Surrogate-model predictions

ML-estimated r2SCAN+rVV10 gives the BaSrTi2O6(100) (I4mm) [perovskite (110)]/AlAs(110) (F-43m) interface a separation work of 1.61 J/m^2. ML-estimated r2SCAN+rVV10 predicts that R-3c InF3(01-12) on P21/c LaTaO4(001) has a separation work of 1.2 J/m^2. ML-estimated r2SCAN+rVV10 gives the Pd(111) (Fm-3m)/PtF4(100) (Fdd2) interface (remark: this method failed a lab check: work of separation) a separation work of 1.34 J/m^2. ML-estimated r2SCAN+rVV10 gives the Cu(110) (Fm-3m)/MnS(100) (Fm-3m) interface (remark: this method failed a lab check: work of separation) a separation work of 1.55 J/m^2. ML-estimated r2SCAN+rVV10 predicts that the SrHfO3(010) (Pnma)/PbClF(001) (P4/nmm) interface has a separation work of 0.75 J/m^2. ML-estimated r2SCAN+rVV10 gives the CdTe(100) (F-43m)/MoS2(0001) (P6_3/mmc) interface a separation work of 0.25 J/m^2. ML-estimated r2SCAN+rVV10 gives the FeCo(110) (Pm-3m)/Cr2AlC(0001) (P6_3/mmc) interface a separation work of 5.64 J/m^2. ML-estimated r2SCAN+rVV10 predicts that the Bi2In4S9(001) (P2_1/m)/ZnS(110) (F-43m) interface has a separation work of 0.79 J/m^2. ML-estimated r2SCAN+rVV10 predicts that the In(101) (I4/mmm)/Ni3Si(111) (Pm-3m) interface has a separation work of 2.33 J/m^2. ML-estimated r2SCAN+rVV10 gives the Pm(0001) (P6_3/mmc)/HfO2(100) (P4_2/nmc) interface (remark: this method failed a lab check: work of separation) a separation work of 1.67 J/m^2. ML-estimated r2SCAN+rVV10 gives the ScNi2(110) (Fd-3m)/Zr5Ge3(10-10) (P6_3/mcm) interface a separation work of 3.57 J/m^2. ML-estimated r2SCAN+rVV10 predicts that the TmNiSb(100) (F-43m)/BP(100) (F-43m) interface has a separation work of 2.84 J/m^2.